Formula  Space group  System  Functional  Remark  Defect formation energy at the valence band maximum (q = -1) [eV]
SrBiSbO6  P312  Bi vacancy, in the growth that favours it most  ML-r2SCAN with HSE06 band edges  further charges may be stable  9.0
Dy2ZnS4  Pnma  Te on S's site, in the growth that favours it most  ML-r2SCAN with HSE06 band edges  further charges may be stable  4.2
CsSm(CO₃)₂  C2/c, no. 15  interstitial H (Hᵢ), in the growth that favours it most  ML-r2SCAN with HSE06 band edges  further charges may be stable  5.5
ordered Zn₀.₅Cd₀.₅As  I4̄2d, no. 122  Cd monovacancy (V_Cd), in the growth that favours it most  ML-r2SCAN+rVV10 with HSE06 band edges  further charges may be stable  1.7
Ca3WO6  R-3  interstitial H, in the growth that favours it most  ML-r2SCAN with HSE06 band edges  further charges may be stable  5.8
Cu₂CdSnSe₂S₂  C2, no. 5  La at the Cd position (La_Cd), in the growth that favours it most  ML-r2SCAN with HSE06 band edges  further charges may be stable  3.3
Y₃ScO₆  R3̄, no. 148  N at the O position (N_O), in the growth that favours it most  ML-r2SCAN with HSE06 band edges  further charges may be stable  4.7
CaZr₂TeO₈  Cmmm, no. 65  In at the Ca position (In_Ca), in the growth that favours it most  ML-r2SCAN with HSE06 band edges  further charges may be stable  4.3
CdAlAsSe  R3m  Bi on As's site, in the growth that favours it most  ML-r2SCAN+rVV10 with HSE06 band edges  further charges may be stable  3.0
TmMoO4F  C2/m  Br on O's site, in the growth that favours it most  ML-r2SCAN with HSE06 band edges  further charges may be stable  7.4
AlVO₄  Cmcm, no. 63  vanadium-on-Al antisite, in the growth that favours it most  ML-r2SCAN with HSE06 band edges  further charges may be stable  4.1
AgZn2InTe4  I-42m  Ag on Zn's site, in the growth that favours it most  ML-r2SCAN+rVV10 with HSE06 band edges  further charges may be stable  0.7
La₃AgSnS₇  P6₃, no. 173  S-on-Sn antisite (S_Sn), in the growth that favours it most  ML-r2SCAN with HSE06 band edges  further charges may be stable  3.5
RbCuTe  P6$_3$/mmc  lithium atom occupying a rubidium lattice site, optimal growth conditions for forming the defect  ML-r2SCAN+rVV10 with HSE06 band edges  further charges may be stable  1.9
La₂S₆O₂₁  P1̄, no. 2  Mg at the La position (Mg_La), in the growth that favours it most  ML-r2SCAN+rVV10 with HSE06 band edges  further charges may be stable  3.8
WSeO  P6̄m2, no. 187  Mn at the W position (Mn_W), in the growth that favours it most  ML-r2SCAN+rVV10 with HSE06 band edges  further charges may be stable  2.5
Cr2GeSe  I-42d  N on Se's site, in the growth that favours it most  ML-r2SCAN with HSE06 band edges  further charges may be stable  3.0
Sm₃Au₃Bi₄  I4̄3d, no. 220  Sn at the Bi position (Sn_Bi), in the growth that favours it most  ML-r2SCAN+rVV10 with HSE06 band edges  further charges may be stable  0.6
SiS₂  P2₁/c, no. 14  P at the S position (P_S), in the growth that favours it most  ML-r2SCAN+rVV10 with HSE06 band edges  further charges may be stable  3.4
La₂ScAlO₆  P2₁/c, no. 14  Co at the Al position (Co_Al), in the growth that favours it most  ML-r2SCAN with HSE06 band edges  further charges may be stable  3.1
SnNO₃F  P2₁/c, no. 14  Sn self-interstitial (Snᵢ), in the growth that favours it most  ML-r2SCAN+rVV10 with HSE06 band edges  further charges may be stable  6.1
wurtz-stannite Cu₂HgSiS₄  -  Zn at the Cu position (Zn_Cu), in the growth that favours it most  ML-r2SCAN with HSE06 band edges  further charges may be stable  3.2
Mg₂HgZnO₄  I4̄2m, no. 121  Al at the Zn position (Al_Zn), in the growth that favours it most  ML-r2SCAN+rVV10 with HSE06 band edges  further charges may be stable  4.2
ordered Ga₀.₅Al₀.₅As  P4̄m2, no. 115  Si at the As position (Si_As), in the growth that favours it most  ML-r2SCAN with HSE06 band edges  further charges may be stable  1.5